formula	symmetry	method	result
HInO$_{6}$Se$_{2}$	Cc, monoclinic	ML-HSE06	electronic permittivity 3.1
Li$_{5}$NO$_{4}$W	Cmc2$_{1}$, orthorhombic	ML-r2SCAN	electronic permittivity 3.4
CsHgLiTe$_{2}$	P2$_{1}$/c, monoclinic	ML-r2SCAN	electronic permittivity by r2SCAN 6.0
Ba$_{5}$O$_{4}$Te$_{6}$Zn$_{5}$	P$\bar{1}$, triclinic	ML-r2SCAN	electronic permittivity by r2SCAN 6.0
U7Pb15S28I2Br7	C2/m	ML-r2SCAN	electronic permittivity by r2SCAN 7.5
LiNaTe$_{2}$Zn	Pmma, orthorhombic	ML-r2SCAN	electronic permittivity by r2SCAN 5.9
HInSi4P4	P1	ML-r2SCAN	electronic permittivity by r2SCAN 10
Li$_{2}$Se$_{3}$Zr	C2/m, monoclinic	ML-r2SCAN	electronic permittivity by r2SCAN 7.7
Er(OH)Se	P63mc	ML-r2SCAN	electronic permittivity by r2SCAN 5.2
BaCoCuInO$_{5}$	P4mm, tetragonal	ML-HSE06	electronic permittivity 4.8
CuSc2SbO6	Amm2	ML-HSE06	electronic permittivity 4.0
AgGaSSe	Fmm2, orthorhombic	ML-r2SCAN	electronic permittivity 7.0